Formula; Symmetry; Case; Functional; Result
AgZr3Se6; R-3; -; ML-PBEsol; ρ 5.92 g/cc
AlCuTe4Mo2At4; P-6m2; -; ML-r²SCAN with spin–orbit coupling; valence-band spin-splitting coefficient α 0.5904 eV Å
Ag3Sr2V5O16; P2/c; -; ML-r2SCAN; estimated minimum direct energy gap 2.17 eV
BaMnCoRh2O9; Pm-3m; (210) surface; ML-r2SCAN; direction-averaged surface stress (tensile positive) 0.13 N/m
Na10Zn4Si4O17; P-43m; -; ML-r2SCAN; birefringence 0.002
LiPrInAg5; R-3; -; ML-r2SCAN; elastic constant C12 57 GPa
Zn5SnIrPt; Pm; -; ML-r2SCAN; elastic constant C44 38.3 GPa
Sn2PdRh2; C2/m; -; ML-r2SCAN; minimum plasma frequency 3.38 eV